Approximate values: calculated results with some random noise added.

As for Zn diffusing interstitially in carbon (Fd$\bar{3}$m, diamond-cubic, neutral charge state) (remark: At the lowest form the closed shell isn't the lowest electronic state; In r2SCAN, at the lowest form, the triplet lies only -0.04 eV from the closed shell before it relaxes, and no path was calculated in it), the [1 0 $\bar{1}$] migration barrier with approximate r2SCAN comes out at 2.41 eV.
Checked the approximate r2SCAN barrier to long-range migration in three dimensions for N diffusing interstitially in gallium phosphide (neutral charge state, unpaired electrons: 1) and got about 1.6 eV.
If approximate HSE06 is used for Si migration by the interstitial mechanism in CaF2 (Fm-3m, fluorite-type, charge +4) (remark: 8 of the search's elastic bands or relaxations gave no result, which could hide a lower path; r2SCAN's barrier changed by -0.53 eV from the smaller supercell to the larger, so it may not be converged in the cell's size; Not every hop of the path was converged in the final supercell; The lowest form's or the saddle's largest moves, in the smaller cell and then in HSE06, add up to over 0.8 Å, so HSE06's value is less sure), the resulting barrier to long-range migration in three dimensions is about 1.9 eV.
The value we adopt for the approximate r2SCAN migration barrier at least along [1 0 0] of migration of the $\mathrm{Cl_{S}}$–$\mathrm{V_{S}}$ pair in tungsten disulfide (P6$_{3}$/mmc, bulk 2H, 1+ charge state) (remark: At the highest saddle the closed shell isn't the lowest electronic state) is about 3.21 eV.
The short answer is that the approximate r2SCAN migration energy barrier E$_{m}$ parallel to the (0 0 1) plane for Cl migration by the vacancy mechanism in La2O3 (P-3m1, hexagonal, on O's site, paired with a vacancy of O, charge +3) (remark: The guest and the vacancy have formal charges of one sign, so they may repel, and be kept together only by the definition; In r2SCAN a form with the empty site further from the guest, or the host further rearranged, lies up to 0.2 eV below the lowest compact form) is about 1.1 eV.
For Hf diffusing interstitially in gallium arsenide (1+ charge state, unpaired electrons: 3) (remark: The search reached its limit of time before it had tried every likely hop, so a lower path is likelier than usual; If the spin changes on the way, to 1 unpaired electrons, the barrier in r2SCAN could be as low as 0.88 eV), the approximate r2SCAN barrier to long-range migration in three dimensions is 1.9 eV.
What does approximate HSE06 give for the barrier to long-range migration in three dimensions of Ni diffusing interstitially in yttria (Ia$\bar{3}$, bixbyite, neutral charge state)? about 2.21 eV.
The entry for migration of the $\mathrm{Cl_{O}}$–$\mathrm{V_{O}}$ pair in titanium dioxide (I4$_{1}$/amd, anatase, 3+ charge state) (remark: The r2SCAN search in 96 sites also met a path whose top is at only about 1.5 eV) records the approximate HSE06 barrier to long-range migration in three dimensions as about 2.18 eV.
If approximate r2SCAN is used for migration of the $\mathrm{Ge_{Ga}}$–$\mathrm{V_{Ga}}$ pair in gallium nitride (2- charge state), the resulting migration energy barrier E$_{m}$ parallel to the (0 0 1) plane is about 2.72 eV.
